Predictions of a model fitted to DFT for possibly hypothetical materials

According to ML-r2SCAN meta-GGA, tetragonal Ba2Co2Ge3Se2 (I-4m2) has an orientation-averaged linear expansion coefficient α(300 K) of 14.7 ppm/K.

At the ML-r²SCAN+rVV10, quasi-harmonic to first order level, hexagonal CsBC (P63/mmc) shows a r2SCAN-calculated average linear thermal expansivity at T = 300 K of 13.2 ppm/K.

At the ML-r²SCAN, quasi-harmonic to first order level, tetragonal Nb9Mn4Sn (I4/mcm) shows a r2SCAN-calculated average linear thermal expansivity at T = 300 K of 8.1 ppm/K.

At the ML-r²SCAN, quasi-harmonic to first order level, Sc4VZnCo3Ir2 (P-1) shows a r2SCAN-calculated average linear thermal expansivity at T = 300 K of 9.5 ppm/K.

According to ML-r²SCAN, quasi-harmonic to first order, cubic Ta3Zn3Pt4 (I-43d) has a r2SCAN-calculated average linear thermal expansivity at T = 300 K of 8.9 ppm/K.

At the ML-r²SCAN+rVV10, quasi-harmonic to first order level, monoclinic CaSnTe2 (Pm) shows a r2SCAN-calculated average linear thermal expansivity at T = 300 K of 13.7 ppm/K.

At the ML-r²SCAN, quasi-harmonic to first order level, hexagonal ZrNb2NiOs2 (P63/mmc) shows a r2SCAN-calculated average linear thermal expansivity at T = 300 K of 6.6 ppm/K.

At the ML-r²SCAN, quasi-harmonic to first order level, tetragonal CoNi14Al (P4/n) shows a r2SCAN-calculated average linear thermal expansivity at T = 300 K of 11.1 ppm/K.

According to ML-r²SCAN, quasi-harmonic to first order, tetragonal YbY3Co2Ge9 (I-42m) has a r2SCAN-calculated average linear thermal expansivity at T = 300 K of 13.0 ppm/K.

According to ML-r2SCAN meta-GGA, NiSc2O4 (Fd-3m) has an orientation-averaged linear expansion coefficient α(300 K) of 6.8 ppm/K.

According to ML-r2SCAN meta-GGA, monoclinic CaFe2As10 (P21/c) has an orientation-averaged linear expansion coefficient α(300 K) of 10.8 ppm/K.

According to ML-r²SCAN, quasi-harmonic to first order, MgZn2BeSe4 (I-42m) has a r2SCAN-calculated average linear thermal expansivity at T = 300 K of 7.5 ppm/K.

According to ML-r²SCAN, quasi-harmonic to first order, tetragonal zinc selenate (I-4) has a r2SCAN-calculated average linear thermal expansivity at T = 300 K of 10.5 ppm/K.

According to ML-r2SCAN meta-GGA, Mg3WN4 (Pmn21) has an orientation-averaged linear expansion coefficient α(300 K) of 5.5 ppm/K.

According to ML-r²SCAN, quasi-harmonic to first order, tetragonal La5Al3 (I4/mcm) has a r2SCAN-calculated average linear thermal expansivity at T = 300 K of 12.7 ppm/K.

At the ML-r²SCAN, quasi-harmonic to first order level, cubic ZrCoNiIn (F-43m) shows a r2SCAN-calculated average linear thermal expansivity at T = 300 K of 10.3 ppm/K.

According to ML-r2SCAN meta-GGA, orthorhombic NbSn2Mo2As2 (P21212) has an orientation-averaged linear expansion coefficient α(300 K) of 8.7 ppm/K.

According to ML-r²SCAN+rVV10, quasi-harmonic to first order, Ba3Sn4P6 (P21/m) has a r2SCAN-calculated average linear thermal expansivity at T = 300 K of 11.5 ppm/K.

According to ML-r2SCAN meta-GGA, rhombohedral CrB9N (R-3m) has an orientation-averaged linear expansion coefficient α(300 K) of 3.6 ppm/K.

According to ML-r²SCAN+rVV10, quasi-harmonic to first order, tetragonal ordered Mg0.5Zn0.5Te (P-4m2) has a r2SCAN-calculated average linear thermal expansivity at T = 300 K of 6.5 ppm/K.

According to ML-r²SCAN, quasi-harmonic to first order, hexagonal MnC2 (P6/mmm) has a r2SCAN-calculated average linear thermal expansivity at T = 300 K of 8.8 ppm/K.

According to ML-r2SCAN meta-GGA, Ce3ZrO8 (Pm-3m) has an orientation-averaged linear expansion coefficient α(300 K) of 10.4 ppm/K.

At the ML-r2SCAN meta-GGA level, orthorhombic BaAgScSe3 (Pnma) shows an orientation-averaged linear expansion coefficient α(300 K) of 15.7 ppm/K.

According to ML-r2SCAN meta-GGA, orthorhombic SmNbGa8Si2 (Immm) has an orientation-averaged linear expansion coefficient α(300 K) of 15.0 ppm/K.

At the ML-r²SCAN, quasi-harmonic to first order level, VRhW (P-31m) shows a r2SCAN-calculated average linear thermal expansivity at T = 300 K of 7.0 ppm/K.

At the ML-r2SCAN meta-GGA level, orthorhombic La6GaGe2 (Immm) shows an orientation-averaged linear expansion coefficient α(300 K) of 11.5 ppm/K.

According to ML-r²SCAN+rVV10, quasi-harmonic to first order, La6TaCd3Ag3S16 (Fd-3m) has a r2SCAN-calculated average linear thermal expansivity at T = 300 K of 7.8 ppm/K.

According to ML-r²SCAN, quasi-harmonic to first order, hexagonal Bi3Ge (P63/mmc) has a r2SCAN-calculated average linear thermal expansivity at T = 300 K of 17.3 ppm/K.

At the ML-r2SCAN meta-GGA level, cubic phosphorus mononitride (I4132) shows an orientation-averaged linear expansion coefficient α(300 K) of 9.6 ppm/K.

At the ML-r²SCAN, quasi-harmonic to first order level, triclinic PaNbBPO9 (P-1) shows a r2SCAN-calculated average linear thermal expansivity at T = 300 K of 2.8 ppm/K.

At the ML-r²SCAN, quasi-harmonic to first order level, orthorhombic Y3ThSr4 (Cmmm) shows a r2SCAN-calculated average linear thermal expansivity at T = 300 K of 14.4 ppm/K.

According to ML-r²SCAN, quasi-harmonic to first order, cubic Th6Cd23 (Fm-3m) has a r2SCAN-calculated average linear thermal expansivity at T = 300 K of 18.1 ppm/K.